ML estimates for known or invented materials (not calculations):

| Compound | Symmetry | Theory | Result |
|---|---|---|---|
| Hf₃Bi₃Sb₂N₂ | #25 | ML-r2SCAN+rVV10 | minimum plasma frequency 0.9 eV |
| Ca2(ZrN2)F2 | C2/m | ML-r2SCAN meta-GGA | conduction-band density-of-states effective mass 1.5 mₑ |
| Mn₅Si | #65 | ML-r2SCAN meta-GGA | total density of states (TDOS) at EF 0.58 per eV per atom |
| ZnGa₂GeN₄ | #121 | ML-r2SCAN meta-GGA | vibrational contribution to the free energy at 50 K 78 meV per atom |